| Crystal | Functional | Remark | Energy of formation from the elements [eV per atom] |
|---|---|---|---|
| amorphous Sb38Ag15Se37S10 | ML-r2SCAN+rVV10 | a learned potential made the glass | -0.1 |
| amorphous La77Ti17Si6 oxide | ML-r2SCAN+rVV10 | a learned potential made the glass | -3.6 |
| amorphous (Y₂O₃)₀.₄₁(B₂O₃)₀.₃₇(Nb₂O₅)₀.₂₂ | ML-r2SCAN+rVV10 | a learned potential made the glass | -3.2 |
| amorphous Ge₂₃Te₅₃Se₂₄ | ML-r2SCAN+rVV10 | a learned potential made the glass | 0.0 |
| amorphous Si₂₈Se₁₀S₆₂ | ML-r2SCAN+rVV10 | a learned potential made the glass | -0.5 |
| amorphous (HfO₂)₀.₇₆₄(Lu₂O₃)₀.₁₂₄(SrO)₀.₁₁₂ | ML-r2SCAN+rVV10 | a learned potential made the glass | -3.7 |
| amorphous S38Sb6Hf3Se53 | ML-r2SCAN+rVV10 | a learned potential made the glass | 0.0 |
| amorphous Fe₄₇Si₃₄P₁₉ | ML-DFT (r2SCAN) | a learned potential made the glass | -0.1 |
| amorphous Co₆₆Si₂₀O₁₄ (1.791 g/cc) | ML-r2SCAN+rVV10 | a learned potential made the glass | -0.3 |
| amorphous Si₀.₈₈Ti₀.₁₂O₁.₄₇₉N₀.₃₄₇ | ML-r2SCAN+rVV10 | a learned potential made the glass | -2.6 |
| amorphous Al82Ni14Hf4 oxide | ML-r2SCAN+rVV10 | a learned potential made the glass | -3.1 |
| amorphous Ge₁₅Se₄₁S₄₄ | ML-r2SCAN+rVV10 | a learned potential made the glass | -0.1 |
| amorphous Ge₃₁N₄₅Cl₂₄ (2.060 g/cc) | ML-r2SCAN+rVV10 | a learned potential made the glass | -0.3 |
| amorphous Ca₇₄H₂₆ (1.953 g/cc) | ML-r2SCAN+rVV10 | a learned potential made the glass | -0.2 |
| amorphous Zr₀.₅₂Si₀.₄₈O₀.₈N₀.₈ | ML-r2SCAN+rVV10 | a learned potential made the glass | -2.3 |
| amorphous Si₄₄Te₂₈Se₂₈ | ML-r2SCAN+rVV10 | a learned potential made the glass | -0.1 |
| amorphous Ge₃₅As₆Se₅₉ | ML-r2SCAN+rVV10 | a learned potential made the glass | -0.2 |
| amorphous As₂₆Te₁₅Se₅₉ | ML-r2SCAN+rVV10 | a learned potential made the glass | 0.0 |
| amorphous Ti₂₀Te₅₆S₂₄ | ML-r2SCAN+rVV10 | a learned potential made the glass | -0.4 |
| amorphous (WO₃)₀.₇₅(SiO₂)₀.₂₅ | ML-r2SCAN+rVV10 | a learned potential made the glass | -2.4 |
| amorphous Si56B44 at 1.777 g/cm³ | ML-r2SCAN+rVV10 | a learned potential made the glass | 0.4 |
| amorphous Hf61Co29Fe10 oxide | ML-r2SCAN+rVV10 | a learned potential made the glass | -3.1 |
| amorphous (ZnO)₀.₈₃(In₂O₃)₀.₀₆₄(SnO₂)₀.₁₀₆ | ML-r2SCAN+rVV10 | a learned potential made the glass | -1.6 |
| amorphous (SiO₂)₀.₅₈₈(Al₂O₃)₀.₁₇₆(TiO₂)₀.₂₃₅ | ML-r2SCAN+rVV10 | a learned potential made the glass | -3.1 |
| amorphous Ti₄₆C₅₄ (2.572 g/cc) | ML-r2SCAN+rVV10 | a learned potential made the glass | -0.3 |
| amorphous Sc₄₉P₂₂N₂₉ (2.801 g/cc) | ML-r2SCAN+rVV10 | a learned potential made the glass | -1.5 |
| amorphous (GeO₂)₀.₇₆₅(Al₂O₃)₀.₀₉₃(ZnO)₀.₀₈₇(HfO₂)₀.₀₅₅ | ML-r2SCAN+rVV10 | a learned potential made the glass | -2.0 |
| amorphous Si85Ti12Ta3 oxide | ML-r2SCAN+rVV10 | a learned potential made the glass | -3.0 |
| amorphous B₄₉N₂₁H₃₀ (at.%, 2.448 g/cc) | ML-r2SCAN+rVV10 | a learned potential made the glass | -0.3 |
| amorphous Si38Al26B22Ni14 oxide | ML-r2SCAN+rVV10 | a learned potential made the glass | -2.8 |
| amorphous W₁₆Sb₄₅Te₃₉ | ML-r2SCAN+rVV10 | a learned potential made the glass | 0.0 |
| amorphous Si92Al8 oxynitride with 28% N | ML-r2SCAN+rVV10 | a learned potential made the glass | -2.3 |